# ML estimates (not first-principles results)

[ML-r2SCAN and r2SCAN+rVV10] Rb2CdBr4 [P21]: high-frequency relative permittivity = 2.84
[ML-r2SCAN] MgSc2SiF12 [No. 148]: clamped-ion permittivity ε∞ computed with the r2SCAN functional = 2.06